{"compound": "Fe65W24Nb11 metallic glass", "method": "ML-r2SCAN", "remark": "a learned potential made the glass", "E_form [eV atom⁻¹]": 0.3}